# Surrogate-model predictions (not first-principles results)

1. Na3LaBi2S6 (space group C2/m), Pb on Bi's site: ML-r2SCAN+rVV10 with HSE06 band edges (remark: further charges may be stable) transition level above valence band (+1/0) 0.61 eV
2. Ge1 Ni1 S1 (space group No. 29), $\mathrm{S_{i}}$: ML-r2SCAN with HSE06 band edges (remark: further charges may be stable) transition level above valence band (+1/0) 0.35 eV
3. As1 Ge1 S1 (space group No. 52), $\mathrm{Cl_{S}}$: ML-r2SCAN+rVV10 with HSE06 band edges (remark: further charges may be stable) transition level above valence band (+1/0) 1.73 eV
4. Hg1 Te3 Zn2 (space group No. 43), $\mathrm{Al_{Zn}}$: ML-r2SCAN with HSE06 band edges (remark: further charges may be stable) transition level above valence band (+1/0) 1.40 eV
5. barium tellurate (space group No. 88), $\mathrm{V_{O}}$: ML-HSE (remark: further charges may be stable) transition level above valence band (+1/0) 1.51 eV
6. Ca2BiVO6 (space group Cmc21), Mo on V's site: ML-r2SCAN with HSE06 band edges (remark: further charges may be stable) transition level above valence band (+1/0) 2.85 eV
7. Cd2 S3 Zn1 (space group No. 9), $\mathrm{V_{S}}$: ML-DD-RSH-CAM (remark: further charges may be stable) transition level above valence band (+1/0) 1.91 eV
8. magnesium silicon arsenide (space group No. 122), $\mathrm{Nd_{Mg}}$: ML-HSE (remark: further charges may be stable; 4f levels left out) transition level above valence band (+1/0) 1.70 eV
9. Ba1 N8 O1 Si6 (space group No. 44), $\mathrm{Cl_{O}}$: ML-r2SCAN with HSE06 band edges (remark: further charges may be stable) transition level above valence band (+1/0) 3.93 eV
10. dibismuth trimolybdenum dodecaoxide (space group No. 14), $\mathrm{H_{i}}$: ML-r2SCAN with HSE06 band edges (remark: further charges may be stable) transition level above valence band (+1/0) 2.87 eV
11. trirutile zinc tantalate, $\mathrm{Al_{Zn}}$: ML-r2SCAN with HSE06 band edges (remark: further charges may be stable) transition level above valence band (+1/0) 3.92 eV
12. Zr2Pt2GaBi (space group I-42d), Ga vacancy: ML-HSE (remark: further charges may be stable) transition level above valence band (+1/0) 0.44 eV
13. lead sulphide (space group No. 225), $\mathrm{F_{S}}$: ML-HSE (remark: further charges may be stable) transition level above valence band (+1/0) 0.76 eV
14. α-germanium(IV) nitride, $\mathrm{Al_{Ge}}$: ML-DD-RSH-CAM (remark: further charges may be stable) transition level above valence band (+1/0) 0.37 eV
15. Er2ZnSe4 (space group Fd-3m), interstitial Er: ML-DD-RSH-CAM (remark: further charges may be stable; 4f levels left out) transition level above valence band (+1/0) 1.78 eV
16. Lu2 O6 W1 (space group No. 19), $\mathrm{Hf_{W}}$: ML-r2SCAN with HSE06 band edges (remark: further charges may be stable) transition level above valence band (+1/0) 1.08 eV
17. F2 O7 Si2 Sr4 (space group No. 14), $\mathrm{V_{F}}$: ML-DD-RSH-CAM (remark: further charges may be stable) transition level above valence band (+1/0) 6.16 eV
18. zinc dichloride (space group No. 136), $\mathrm{Sc_{Zn}}$: ML-r2SCAN with HSE06 band edges (remark: further charges may be stable) transition level above valence band (+1/0) 4.05 eV
19. Cd1 Mg1 P4 Si2 (space group No. 82), $\mathrm{In_{Cd}}$: ML-r2SCAN with HSE06 band edges (remark: further charges may be stable) transition level above valence band (+1/0) 2.12 eV
20. Ca4 O1 Sb2 (space group No. 139), $\mathrm{Ca_{i}}$: ML-r2SCAN+rVV10 with HSE06 band edges (remark: further charges may be stable) transition level above valence band (+1/0) 1.54 eV
21. lutetium gallium garnet (space group No. 230), $\mathrm{F_{O}}$: ML-HSE (remark: further charges may be stable) transition level above valence band (+1/0) 5.03 eV
22. MgS (space group Fm-3m), Ga on Mg's site: ML-r2SCAN with HSE06 band edges (remark: further charges may be stable) transition level above valence band (+1/0) 2.66 eV
23. ordered GaSb$_{0.5}$P$_{0.5}$ (space group No. 160), $\mathrm{V_{Sb}}$: ML-DD-RSH-CAM (remark: further charges may be stable) transition level above valence band (+1/0) 0.19 eV
24. Cu1 F5 Y1 (space group No. 15), $\mathrm{V_{F}}$: ML-HSE (remark: further charges may be stable) transition level above valence band (+1/0) 3.46 eV
25. Rh1 S1 Si1 (space group No. 14), $\mathrm{Br_{S}}$: ML-r2SCAN with HSE06 band edges (remark: further charges may be stable) transition level above valence band (+1/0) 1.06 eV
26. Ga2 O7 Pd2 (space group No. 14), $\mathrm{Pd_{Ga}}$: ML-r2SCAN with HSE06 band edges (remark: further charges may be stable) transition level above valence band (+1/0) 1.45 eV
27. Ta2Ni3O8 (space group Pbam), Ni on Ta's site: ML-r2SCAN with HSE06 band edges (remark: further charges may be stable) transition level above valence band (+1/0) 0.71 eV
28. Ca2 O4 Ti1 (space group No. 91), $\mathrm{Eu_{Ca}}$: ML-r2SCAN with HSE06 band edges (remark: further charges may be stable) transition level above valence band (+1/0) 3.34 eV
29. IrPTe (space group Pbca), P vacancy: ML-DD-RSH-CAM (remark: further charges may be stable) transition level above valence band (+1/0) 0.89 eV
30. F22 H2 Na12 Sn3 (space group No. 1), $\mathrm{S_{F}}$: ML-HSE (remark: further charges may be stable) transition level above valence band (+1/0) 2.51 eV
31. magnesium tungsten oxide (space group No. 13), $\mathrm{F_{O}}$: ML-r2SCAN with HSE06 band edges (remark: further charges may be stable) transition level above valence band (+1/0) 3.82 eV
32. CsTaNd2O6 (space group Pmn21), W on Ta's site: ML-HSE (remark: further charges may be stable; 4f levels left out) transition level above valence band (+1/0) 3.78 eV